Estimated by a model fitted to DFT

Within estimated r2SCAN+rVV10, a tetragonal InGaAs2(100) [zincblende (110)]/tetragonal CuAlTe2(001) stack is found to have a work of separation per unit area of 0.79 J/m². Within estimated r2SCAN+rVV10, a hexagonal ZnS(10-10) [4H polytype]/orthorhombic V2MoO8(010) stack is found to have a work of separation per unit area of 0.94 J/m². Within estimated r2SCAN+rVV10, a tetragonal Pd4S(001)/tetragonal Y2BiO2(101) stack is found to have a work of separation per unit area of 2.22 J/m². Im-3m Mo(110) on C2/c LaNbO4(010) was studied in estimated r2SCAN+rVV10 (remark: this method failed a lab check: work of separation), where its work of separation per unit area equals 1.35 J/m².